Rough figures, taken from calculations and perturbed at random

Formula; System; Theory; Remark; Location of ε(+2/+1) above the valence band edge [eV]
baddeleyite-type HfO2; Mg_Hf-Y_Hf complex; approximate HSE06; "the host may rearrange around Mg_Hf–Y_Hf(+2); the host may rearrange around Mg_Hf–Y_Hf(+1)"; 0.41